Machine-learning estimates, not calculations

At the surrogate r2SCAN+rVV10 level, an orthorhombic FeB (210)/orthorhombic Ru₂Si (001) junction shows a W_sep of 3.67 J m⁻².